Surrogate-model predictions for possibly hypothetical materials

With ML-r2SCAN+rVV10 with HSE06 band edges, we obtain for the TiC (100)/1L SnSe junction (remark: this method failed a lab check) an electron barrier height of 1.07 eV.